Machine-learning estimates for possibly hypothetical materials (not simulated directly).

[ML-r²SCAN] Tm₅Y₂Se₂ (space group Cmce) (remark: 4f levels left out): predicted E_gap = 0.00 eV
[ML-r²SCAN with HSE06 band edges] ZnSiN₂ (space group Pna2₁), As substituting for Si (AsSi) (remark: further charges may be stable): trap level E_t − E_v (+1/0) = 3.94 eV
[ML-r²SCAN] Ti4FeOs3 (space group P4/mmm): G = 128 GPa
[ML-r²SCAN and r²SCAN+rVV10] KPrGeSe₄ (space group P2₁): ε(0) = 10.3
[ML-r²SCAN+U] BaCr₄O₇ (space group P6₃/m), neutral Cr vacancy (VCr), Cr-rich: formation energy = 5.63 eV
[ML-r²SCAN+rVV10 with HSE06 band edges] Fm-3m HfC(100) on P3121 AlPO4(0001) (remark: this method failed a lab check): Schottky barrier Φ_n = 3.58 eV
[ML-r²SCAN] Cs₈Ba₇SrAs₈S₃₂ (space group Pbcn): direction-averaged phonon thermal conductivity of the isotopically pure crystal at 300 K from the Boltzmann transport equation with r2SCAN = 0.35 W/m-K
[ML-r²SCAN] Ni3In2Se2 (space group C2): ω_p = 2.62 eV
[ML-HSE06] CaV₂O₆ (space group C2/m), H substituting for O (H(O)) (remark: further charges may be stable): trap level E_t − E_v (+1/0) = 2.39 eV
[ML-r²SCAN+rVV10] Bi (space group R3̄m), dilute solid solution of aluminum: solution energy relative to the elemental solute = 0.83 eV
[ML-r²SCAN+rVV10 with HSE06 band edges] RuAl(110) contact to ZrSe₂ monolayer (remark: this method failed a lab check): Schottky barrier Φ_n = 0.36 eV
[ML-r²SCAN and r²SCAN+rVV10] Cs₁₂AlIn₃Te₁₂ (space group P2₁/c): ε(0) = 8.3